Surrogate-model predictions

zinc-blende CdTe, titanium-copper pair (Ti(Cd)–Cuᵢ) by ML-predicted HSE06 → complex binding energy (positive = bound) for Ti(Cd)[2+] + Cuᵢ[+] ⇌ (Ti(Cd)–Cuᵢ)[3+] -0.56 eV
β-Ga2O3 (C2/m), B on Ga's site next to La on Ga's site by surrogate HSE06 → complex binding energy (positive = bound) for B(Ga)[+] + La(Ga)[+] ⇌ (B(Ga)–La(Ga))[2+] 0.63 eV
ZB GaAs, gallium-potassium pair (Ga(As)–Kᵢ) by ML-HSE06 (remark: shallow levels aren't counted) → acceptor level (0/−) above E_v 0.41 eV
YOF (R3̄m, rhombohedral), interstitial ruthenium (Ruᵢ) diffusion, rhombohedral, q=+3 by ML-predicted r²SCAN → migration barrier 2.55 eV
sapphire (Al₂O₃), phosphorus-hydrogen pair (P(O)–Hᵢ) by ML-estimated HSE06 (remark: shallow levels aren't counted) → transition level (6+/4+) above E_v 0.38 eV
cubic Y₂O₃ (Ia3̄, cubic), calcium-chlorine pair (Ca(Y)–Clᵢ) by ML-estimated HSE06 → complex binding energy (positive = bound) for Ca(Y)[+] + Clᵢ[+] ⇌ (Ca(Y)–Clᵢ)[2+] 0.83 eV
sinoite (Si₂N₂O), carbon-chlorine pair (C(O)–Cl(O)) by ML-HSE06 → complex binding energy (positive = bound) for neutral pair from neutral constituents 3.03 eV
baddeleyite (ZrO₂), fluorine-oxygen pair (Fᵢ–Oᵢ) by ML-HSE06 → complex binding energy (positive = bound) for Fᵢ[0] + Oᵢ[+] ⇌ (Fᵢ–Oᵢ)[+] 1.04 eV